Machine-learning estimates for real and hypothetical materials (not calculations).

* W3RuSi [P4/nmm]: ML-r²SCAN D_calc 16 g/cm3